Estimated by a model fitted to DFT

ML-HSE06 run on 4H-SiC, B on Si's site next to interstitial Na finished: fixed-charge binding energy (q = 0) = 0.93 eV